Approximate values from a learned model for known or invented materials (not simulated directly):

Within ML-r²SCAN, Gd3Si5 on InAlAs2(110) is found to have an interface energy of -0.03 J/m². Within ML-r²SCAN, BP(001) contacted by Nb is found to have an interface energy of 0.56 J/m².